Surrogate-model predictions

ML-r²SCAN gives amorphous Al40Sb33Y27 oxide (remark: a learned potential made the glass) an energy of formation of -2.83 eV/atom. ML-r²SCAN predicts that amorphous Sb85Al9Ti6 oxide (remark: a learned potential made the glass) has an energy of formation of -1.93 eV/atom. ML-r²SCAN gives amorphous SrAlO<sub>x</sub> (Sr:Al = 69:31) (remark: a learned potential made the glass) an energy of formation of -3.05 eV/atom. ML-r²SCAN predicts that amorphous SiTiLaO<sub>x</sub> (Si:Ti:La = 53:33:14) (remark: a learned potential made the glass) has an energy of formation of -3.08 eV/atom. ML-r2SCAN+D3 gives amorphous As–Sb–Se (17 at.% As, 9 at.% Sb and 74 at.% Se) (remark: a learned potential made the glass) an energy of formation of 0.00 eV/atom. ML-r2SCAN+D3 gives amorphous Ge–As–Sb–Se (8 at.% Ge, 9 at.% As, 20 at.% Sb and 63 at.% Se) (remark: a learned potential made the glass) an energy of formation of -0.13 eV/atom. ML-r2SCAN+D3 gives amorphous Si–As–Sb–Te (28 at.% Si, 8 at.% As, 18 at.% Sb and 46 at.% Te) (remark: a learned potential made the glass) an energy of formation of 0.05 eV/atom. ML-r²SCAN predicts that amorphous boron yttrium oxide (Y/(B+Y) = 0.45) (remark: a learned potential made the glass) has an energy of formation of -3.20 eV/atom.